Estimated by a model fitted to DFT

monoclinic HfO2, Mo on Hf's site next to W on Hf's site; ML-HSE06 (remark: shallow levels aren't counted); +4/+3 charge-state transition energy above the VBM 2.21 eV
alpha-Al2O3 (R-3c), Fe on Al's site next to interstitial N; ML-estimated HSE06; binding energy of the neutral pair 0.78 eV